Estimates for ideal, clean interfaces

compound & method & work of separation (WoS) [J m⁻²] \\
\hline
CaGe$_2$O$_5$(010)/hexagonal BN(0001) & ML-r2SCAN+rVV10 & 0.3 \\